crystal & symmetry & method & remark & result \\
\hline
1L-HfSe$_2$/Pt(100) interface & - & ML-r²SCAN+rVV10 with HSE06 band edges & this method failed a lab check & Schottky barrier height for electrons 0.5 eV \\
GaSe$_3$Y & P2$_1$/m & ML-r²SCAN+rVV10 & - & formation energy from the elements -1.4 eV per atom \\